compound & functional & remark & unrelaxed work of separation [J/m²] \\
\hline
Ir$_3$Re/amorphous HfSiO$_4$ & ML-r2SCAN & a learned potential made the glass & 1.00 \\